Estimates, from a fitted model

ML-estimated forbidden gap [eV]:
Pt<sub>1.4</sub>Mn<sub>0.6</sub>P<sub>2</sub>S<sub>6</sub> (C2/m): 1.58
MnNa2GeTe4: 1.09
MgSiAg2Se4: 2.50
RbLa<sub>0.3</sub>Pr<sub>0.7</sub>Se<sub>2</sub>: 2.88
Be<sub>0.85</sub>Zn<sub>0.15</sub>Se: 3.90
BaGeTe3: 0.61
SmBi(SbO<sub>4</sub>)<sub>2</sub>: 3.21
Ba<sub>0.8</sub>Ca<sub>0.2</sub>O: 4.19